Surrogate-model predictions for known or invented materials.

Na$_2$Ti$_2$O$_3$Se$_2$ (No. 12) was studied in ML-r2SCAN, where its effective mass (holes) equals 0.8 m0.

Within ML-HSE06 with spin-orbit coupling where it matters, averaged at 300 K, over all directions, ordered CdSn$_{0.5}$Si$_{0.5}$P$_2$ (No. 82) is found to have an average hole effective mass (HSE06) of 0.5 m0.